{"compound": "Sc3MnV2Co10B4", "space_group": "R3m", "method": "ML-r2SCAN", "shear wave velocity [km/s]": 3.99}
{"compound": "AgZn2InS4", "space_group": "P-1", "system": "at T = 300 K", "method": "ML-r2SCAN", "phonon thermal conductivity (κph) [W/(m K)]": 2.70}
{"compound": "TmMoO4Cl", "space_group": "P-1", "method": "ML-r2SCAN shifted to the HSE06 gap", "Abbe number": 29.1}
{"compound": "HfZr23N12", "space_group": "Pmm2", "method": "ML-r2SCAN", "spectral width of the hyperbolic regime [eV]": 0.000}
{"compound": "Mg2ZrZn9", "space_group": "R-3m", "method": "ML-r2SCAN", "shear wave velocity [km/s]": 2.72}
{"compound": "YbMg2B2", "space_group": "P-1", "method": "ML-r2SCAN", "elastic tensor component C66 [GPa]": 45.5}
{"compound": "Mg3Cu2NiPdPt2", "space_group": "P-62m", "method": "ML-r2SCAN", "shear wave velocity [km/s]": 2.24}
{"compound": "SrAgScTe2S", "space_group": "Cmcm", "method": "ML-r2SCAN+rVV10", "density-of-states mass of conduction electrons [m_0]": 0.88}
{"compound": "CsRb2TlP2", "space_group": "C2/c", "method": "ML-r2SCAN+rVV10 shifted to the HSE06 gap", "n∞": 2.68}
{"compound": "La4AuO3", "space_group": "Cmmm", "method": "ML-r2SCAN+rVV10", "remark": "probably metallic, and in good metals electrons carry most of the heat", "κ_min [W/(m K)]": 0.612}
{"compound": "MgHf2", "space_group": "C2/m", "method": "ML-r2SCAN", "bulk modulus [GPa]": 78}
{"compound": "TiNbO4", "space_group": "C2/c", "method": "ML-r2SCAN+U shifted to the HSE06 gap", "direct contribution to the absorption coefficient at 589 nm [per μm]": 4.4}
{"compound": "MgGeAs2", "space_group": "I-42d", "system": "O on Ge's site, in the growth that favours it most", "method": "ML-r2SCAN with HSE06 band edges", "remark": "further charges may be stable", "defect formation energy of the +1 charge state for EF at the valence band edge [eV]": 3.15}
{"compound": "ScGaAl", "space_group": "C2/m", "method": "ML-r2SCAN", "volume-normalised absorption cross-section of a small spherical particle in water over 400–700 nm [μm²/μm³]": 12.0}
{"compound": "Ti2Pd9Au", "space_group": "P4/mmm", "method": "ML-r2SCAN", "elastic tensor component C13 [GPa]": 154}
{"compound": "ZrTiAl2Pd4", "space_group": "P3m1", "method": "ML-r2SCAN", "bulk-to-shear modulus ratio": 3.08}